Surrogate-model predictions

## β-Ta₂N(0001) with a B2 YbIn(111) overlayer
ML-r²SCAN+rVV10 results
work of separation: 3.03 J/m²

## cubic ThO₂(110) with a hexagonal Tc(101̄0) overlayer
ML-r²SCAN+rVV10 results
remark: this method failed a lab check: work of separation
work of separation: 1.33 J/m²

## Fe(110)/TiO2-terminated cubic perovskite-type BaTiO₃(001) interface
ML-r²SCAN+rVV10 results
remark: this method failed a lab check: a work of adhesion's change between two substrates
work of separation: 2.1 J/m²

## Pm-3m SrTiO3(110) on Pbam Bi2Al4O9(100)
ML-r²SCAN+rVV10 results
work of separation: 0.36 J/m²

## Fm-3m Al(110) on P21/m TaS3(10-1)
ML-r²SCAN+rVV10 results
work of separation: 0.62 J/m²

## F-43m BN(100) on Fm-3m GeTe(100)
ML-r²SCAN+rVV10 results
work of separation: 0.55 J/m²

## tetragonal NbRu(110) with a tetragonal Ni₃P(101) overlayer
ML-r²SCAN+rVV10 results
work of separation: 4.42 J/m²

## defect chalcopyrite ZnAl₂Se₄(001) with a cubic TiRu(110) overlayer
ML-r²SCAN+rVV10 results
remark: this method failed a lab check: work of separation
work of separation: 2.06 J/m²

## A15 W(100) with a cubic LuRh₂(110) overlayer
ML-r²SCAN+rVV10 results
work of separation: 5.15 J/m²

## orthorhombic Ca₂Si(100) with a cubic CdSe(110) overlayer
ML-r²SCAN+rVV10 results
work of separation: 1.22 J/m²

## Ir(001)/rock salt-type TaC(110) interface
ML-r²SCAN+rVV10 results
remark: this method has passed no lab check, and failed one on pairs that react
work of separation: 5.76 J/m²

## trigonal CaO₂H₂(0001) with a monoclinic CoGe(100) overlayer
ML-r²SCAN+rVV10 results
remark: this method failed a lab check: work of separation
work of separation: 0.41 J/m²

## CsCl-type TiTc(100) with a hexagonal Co(101̄0) overlayer
ML-r²SCAN+rVV10 results
work of separation: 4.24 J/m²

## tetragonal BaHI(001) with a monoclinic HfO₂(111̄) overlayer
ML-r²SCAN+rVV10 results
work of separation: 0.3 J/m²

## kesterite-type Cu₂ZnGeTe₄(100) with a rhombohedral Ti₈C₅(011̄2) overlayer
ML-r²SCAN+rVV10 results
remark: this method failed a lab check: work of separation
work of separation: 1.73 J/m²

## Pmmn Cu3Al(100) on Fm-3m LaMg3(110)
ML-r²SCAN+rVV10 results
work of separation: 2.28 J/m²